Machine-learning estimates, not calculations

Task: estimate the ML-predicted r²SCAN result for Ta migration by the interstitial mechanism in YF3 (Pnma) (orthorhombic, charge +2).
Answer: migration barrier 1.67 eV

Q: What does ML-estimated r²SCAN give for Pt migration by the interstitial mechanism in LaAlO3 (R-3c) (rhombohedral, charge +1)?
A: The migration barrier is 1.9 eV.